Output of a DFT surrogate for known or invented materials.

Ba2Ge6TlB [#67] | ML-DFT-r2SCAN | optical reflectivity R at 633 nm 53.8 %
NbFeCo2 [#12] | ML-DFT-r2SCAN | optical reflectivity R at 633 nm 58.9 %